Machine-learning estimates, not calculations

{"compound": "P-3m1 Co2AlSi2(0001) on C2/m In2Si2O7(010)", "method": "ML-predicted r2SCAN+rVV10", "remark": "this method failed a lab check: work of separation", "work per unit area to separate the interface into two free surfaces [J/m2]": 1.92}
{"compound": "monoclinic TiO (001)/hexagonal Re (10-10) junction", "method": "ML-predicted r2SCAN+rVV10", "work per unit area to separate the interface into two free surfaces [J/m2]": 3.6}
{"compound": "hexagonal AuSn (10-11)/cubic RuAl (100) junction", "method": "ML-predicted r2SCAN+rVV10", "work per unit area to separate the interface into two free surfaces [J/m2]": 3.88}
{"compound": "Fm-3m NbN(100) on P-4m2 InGaAs2(100) [zincblende (110)]", "method": "ML-predicted r2SCAN+rVV10", "remark": "this method failed a lab check: work of separation", "work per unit area to separate the interface into two free surfaces [J/m2]": 1.08}
{"compound": "rhombohedral SrCN₂ (01-12)/cubic Co₃O₄ (100) junction", "method": "ML-predicted r2SCAN+rVV10", "work per unit area to separate the interface into two free surfaces [J/m2]": 1.51}
{"compound": "Im-3m Ir3Ge7(100) on I41md NbAs(001)", "method": "ML-predicted r2SCAN+rVV10", "work per unit area to separate the interface into two free surfaces [J/m2]": 3.61}
{"compound": "cubic RuAl (100)/orthorhombic ZrSi₂ (001) junction", "method": "ML-predicted r2SCAN+rVV10", "work per unit area to separate the interface into two free surfaces [J/m2]": 6.14}
{"compound": "tetragonal NbAs (101)/rhombohedral Sb₂TeSe₂ (0001) junction", "method": "ML-predicted r2SCAN+rVV10", "remark": "this method failed a lab check: work of separation", "work per unit area to separate the interface into two free surfaces [J/m2]": 0.99}
{"compound": "cubic TbMg (111)/trigonal CaMg₂Sb₂ (0001) junction", "method": "ML-predicted r2SCAN+rVV10", "remark": "this method failed a lab check: work of separation", "work per unit area to separate the interface into two free surfaces [J/m2]": 1.38}
{"compound": "hexagonal BaAg₅ (10-10)/hexagonal Ho (10-10) junction", "method": "ML-predicted r2SCAN+rVV10", "work per unit area to separate the interface into two free surfaces [J/m2]": 2.35}
{"compound": "hexagonal NdGa₂ (10-11)/rhombohedral MoS₂ (0001) junction", "method": "ML-predicted r2SCAN+rVV10", "remark": "this method failed a lab check: work of separation", "work per unit area to separate the interface into two free surfaces [J/m2]": 0.81}
{"compound": "TiAl(101) on VC(001) (rock salt structure)", "method": "ML-predicted r2SCAN+rVV10", "remark": "this method has passed no lab check, and failed one on pairs that react", "reversible work per unit area to separate the interface into two free surfaces [J/m2]": 3.21}
{"compound": "rhombohedral BaGeF₆ (10-10)/cubic MgTe₂ (100) junction", "method": "ML-predicted r2SCAN+rVV10", "work per unit area to separate the interface into two free surfaces [J/m2]": 0.4}
{"compound": "rhombohedral AlF₃ (01-12)/orthorhombic Ca₂GeO₄ (010) junction", "method": "ML-predicted r2SCAN+rVV10", "work per unit area to separate the interface into two free surfaces [J/m2]": 0.89}
{"compound": "molybdenum disilicide-structured MoSi₂ (101) with a Sc (0001) overlayer", "method": "ML-predicted r2SCAN+rVV10", "remark": "this method has passed no lab check, and failed one on pairs that react", "reversible work per unit area to separate the interface into two free surfaces [J/m2]": 3.99}
{"compound": "cubic RuSe₂ (100)/cubic CdS (100) junction", "method": "ML-predicted r2SCAN+rVV10", "work per unit area to separate the interface into two free surfaces [J/m2]": 0.97}